About these data: all values are estimated by a machine-learned model of the named method and are neither calculated nor measured. Some random noise has been added.

The ML-r2SCAN+rVV10 value of the relaxed film-substrate work of separation for zinc aluminate (001) covered first with sulfur at 3/4 monolayer coverage and then with iridium(111) (remark: this method failed a lab check: a work of adhesion's change between two substrates) is about 0.55 J/m^2.
In this work, the relaxed separation work (lower of the values for leaving the impurity on the film or on the substrate) for lead(001) in contact with palladium silicide (10-11) across an interface containing 12.9 atoms of sulfur per square nanometre (remark: not checked against measurements) at the ML-r2SCAN level is 1.0 J/m^2.
For an overlayer of rhodium(111) on yttrium fluoride (010) with phosphorus at a dose of 1.2e15 cm^-2 at the buried interface (remark: not checked against measurements), we find the ML-r2SCAN work of separation (relaxed, with the impurity staying on whichever surface gives the lower energy) to be 0.2 J/m^2.
[ML-r2SCAN+rVV10] The interfacial work of separation for the palladium(111)/potassium tantalate (110) interface with hydrogen at an areal density of 5.9 nm^-2 (remark: this method failed a lab check: a work of adhesion's change between two substrates) is 0.8 J/m^2.
We consider ruthenium(0001) on niobium carbide (001) with an amount of oxygen equivalent to 2/3 ML trapped beneath the film (remark: this method has passed no lab check, and failed one on pairs that react), for which the ML-r2SCAN+rVV10 relaxed separation energy per unit area is 1.47 J/m^2.
